Estimates, from a fitted model

Answer: the room-temperature ML-estimated bandgap of Li0.25Na0.75FeAs is 0.27 eV.
> what's the room-temperature ML-estimated Poisson's ratio ν of Ag₃KTe₅Y₂?
0.30
We note that Zn₂Gd₂La has an ML-estimated Poisson coefficient of 0.30.
The ML-estimated band gap of GaNb₄O₈ lies near 0.71 eV.
Al₃F₆O₆RbSe₂ sample notes — ML-estimated mean atomic volume should be 13.0 Å³ per atom.
Sb₁.₉₉Ta₀.₀₁O₃ is characterized by an ML-estimated optical refractive index of 2.23.
Quick answer: Rb₁.₅₄CuTi₇O₁₆ (I4/m) has a room-temperature ML-estimated band gap of 1.9 eV.
At room temperature the ML-estimated bulk modulus of Ta₀.₀₂W₀.₉₈B is approximately 361 gigapascals.